crystal	theory	remark	result
In0.25Ga0.75Sb/Al0.3125Ga0.6875As0.0625Sb0.9375 on MgSe(110)	ML-HSE06 + spin-orbit coupling	this method failed a lab check	conduction band offset ΔEc (positive if lower in In₀.₂₅Ga₀.₇₅Sb) 0.23 eV
Si0.46875Ge0.53125/Si on Si0.9375Sn0.0625(001)	ML-HSE06 + spin-orbit coupling	this method failed a lab check	conduction band offset ΔEc (positive if lower in Si₀.₄₆₈₇₅Ge₀.₅₃₁₂₅) -0.39 eV
In₀.₄₃₇₅Ga₀.₅₆₂₅As/Al₀.₆₂₅Ga₀.₃₇₅As₀.₆₂₅P₀.₃₇₅ heterostructure on a (001) GaAs substrate	ML-HSE06 + spin-orbit coupling	this method failed a lab check	conduction band offset ΔEc (positive if lower in In₀.₄₃₇₅Ga₀.₅₆₂₅As) 0.47 eV
GaAs₀.₄₃₇₅Sb₀.₅₆₂₅/CdS₀.₄₃₇₅Se₀.₅₆₂₅ heterostructure on a (110) InP substrate	ML-HSE06 + spin-orbit coupling	this method failed a lab check	conduction band offset ΔEc (positive if lower in GaAs₀.₄₃₇₅Sb₀.₅₆₂₅) -0.51 eV
In₀.₁₈₇₅Al₀.₃₁₂₅Ga₀.₅As/InAs₀.₃₇₅P₀.₆₂₅ heterostructure on a (001) In₀.₆₈₇₅Ga₀.₃₁₂₅P substrate	ML-HSE06 + spin-orbit coupling	this method failed a lab check	conduction band offset ΔEc (positive if lower in In₀.₁₈₇₅Al₀.₃₁₂₅Ga₀.₅As) -0.41 eV
In₀.₅₆₂₅Ga₀.₄₃₇₅P/GaAs₀.₁₂₅P₀.₈₇₅ heterostructure on a (001) GaAs substrate	ML-HSE06 + spin-orbit coupling	this method failed a lab check	conduction band offset ΔEc (positive if lower in In₀.₅₆₂₅Ga₀.₄₃₇₅P) -0.04 eV
Si/Al0.1875Ga0.8125P0.5Sb0.5 on CdS0.5625Te0.4375(110)	ML-HSE06 + spin-orbit coupling	this method failed a lab check	conduction band offset ΔEc (positive if lower in Si) 0.77 eV
In₀.₃₁₂₅Ga₀.₆₈₇₅As/Al₀.₂₅Ga₀.₇₅P₀.₀₆₂₅Sb₀.₉₃₇₅ heterostructure on a (001) InP substrate	ML-HSE06 + spin-orbit coupling	this method failed a lab check	conduction band offset ΔEc (positive if lower in In₀.₃₁₂₅Ga₀.₆₈₇₅As) 0.88 eV
Al0.25Ga0.75As/ZnS0.8125Te0.1875 on GaAs(001)	ML-HSE06 + spin-orbit coupling	this method failed a lab check	conduction band offset ΔEc (positive if lower in Al₀.₂₅Ga₀.₇₅As) -0.05 eV
In₀.₅₆₂₅Ga₀.₄₃₇₅As/AlAs₀.₃₁₂₅Sb₀.₆₈₇₅ heterostructure on a (110) ZnSe₀.₇₅Te₀.₂₅ substrate	ML-HSE06 + spin-orbit coupling	this method failed a lab check	conduction band offset ΔEc (positive if lower in In₀.₅₆₂₅Ga₀.₄₃₇₅As) 0.49 eV
In₀.₈₇₅Al₀.₁₂₅P/In₀.₂₅Al₀.₆₂₅Ga₀.₁₂₅As heterostructure on a (001) GaAs substrate	ML-HSE06 + spin-orbit coupling	this method failed a lab check	conduction band offset ΔEc (positive if lower in In₀.₈₇₅Al₀.₁₂₅P) 0.27 eV
Al₀.₄₃₇₅Ga₀.₅₆₂₅N/In₀.₁₂₅Al₀.₅Ga₀.₃₇₅N heterostructure on a (101̄0) ZnO substrate	ML-HSE06 + spin-orbit coupling	this method failed a lab check	conduction band offset ΔEc (positive if lower in Al₀.₄₃₇₅Ga₀.₅₆₂₅N) -0.25 eV
In₀.₁₈₇₅Ga₀.₈₁₂₅As₀.₀₆₂₅Sb₀.₉₃₇₅/AlAs₀.₀₆₂₅Sb₀.₉₃₇₅ heterostructure on a (001) GaAs substrate	ML-HSE06 + spin-orbit coupling	this method failed a lab check	conduction band offset ΔEc (positive if lower in In₀.₁₈₇₅Ga₀.₈₁₂₅As₀.₀₆₂₅Sb₀.₉₃₇₅) -0.08 eV
ZnSe/In0.125Al0.875P on Al0.5625Ga0.4375P(001)	ML-HSE06 + spin-orbit coupling	this method failed a lab check	conduction band offset ΔEc (positive if lower in ZnSe) -0.30 eV
Zn₀.₄₃₇₅Cd₀.₅₆₂₅S/In₀.₁₈₇₅Al₀.₅Ga₀.₃₁₂₅As₀.₃₇₅P₀.₆₂₅ heterostructure on a (001) AlAs₀.₂₅Sb₀.₇₅ substrate	ML-HSE06 + spin-orbit coupling	this method failed a lab check	conduction band offset ΔEc (positive if lower in Zn₀.₄₃₇₅Cd₀.₅₆₂₅S) 0.31 eV
ZnO/In0.125Al0.6875Ga0.1875N on GaN(10−10)	ML-HSE06 + spin-orbit coupling	this method failed a lab check	conduction band offset ΔEc (positive if lower in ZnO) 0.70 eV